Neural-network predictions for known or invented materials (not first-principles results).

Compound & Space group & Method & Predicted bandgap energy [eV] \\
\hline
Sc$_4$TiMn$_2$Ni intermetallic & R$\bar{3}$m, rhombohedral & ML-r2SCAN & 0.00 \\